Values estimated by a neural network (not simulated directly).

formula	symmetry	method	result
Ni₃O₄F₂	#2	ML-r2SCAN+U shifted to the HSE06 gap	ideal PCE at 0.5 μm absorber thickness (direct transitions only) 24.7 %
SrLiBC	#129	ML-r²SCAN	crystallographic density Dx 2.64 g/cm^3
Ca2CdBr6	C2/m	ML-r²SCAN	electronic band gap at the r2SCAN level without SOC 3.86 eV
Sc₃CuGeSe₇	#173	ML-r2SCAN and r2SCAN+rVV10	vibrational part of the static dielectric constant 7.9